Estimated by a model fitted to DFT

Calculations on the complex formed by Cr at the Si position and Ge at the Si position in 4H-SiC with ML-predicted HSE06 (remark: shallow levels aren't counted) yield a (0/1−) level relative to the valence band maximum of 2.35 eV. With ML-estimated HSE06, we obtain for the complex formed by Si at the O position and Sr at the Hf position in monoclinic HfO₂ (#14) (remark: shallow levels aren't counted) a (3−/4−) level relative to the valence band maximum of 4.3 eV. With ML-predicted HSE06, we obtain for the complex formed by K at the Ga position and a Ga interstitial in hexagonal GaN a pair binding energy for (K_{Ga}-Gaᵢ) (q = +1) from K_{Ga} (q = -2) + Gaᵢ (q = +3) (isolated defects minus complex) of 4.3 eV.